{"formula": "CaGa2S4", "sg": "No. 70", "xc": "ML-DFT-r2SCAN", "static k value": 10.6}